Machine-learning estimates, not calculations

Hf(0001) on B-ended AlB2(0001) (aluminium diboride structure) / surrogate r²SCAN+rVV10 (remark: this method has passed no lab check, and failed one on pairs that react) / interfacial work of separation: 5.33 J/m²
LaSeF(101̄0) on LaOS(201) / surrogate r²SCAN+rVV10 / interfacial work of separation: 1.06 J/m²